# Values estimated by a neural network (not first-principles results)

formula & space group & method & result \\
\hline
monoclinic Ba1 La8 P2 & C2/m & ML-r2SCAN & interband ε2 (5 eV) 4.67 \\
BaRh2Ga3 & Cmcm & ML-r2SCAN & cohesive energy 4.27 eV/atom \\
trigonal Cu2 Ta1 & P3̄m1 & ML-r2SCAN+rVV10 & hydrostatic bulk modulus 184 GPa \\
Ta₂AlC(0001) [P6₃/mmc] on a ScAl₃(100) [Pm3̄m] substrate & - & ML-r2SCAN+rVV10 & contact potential 0.69 eV \\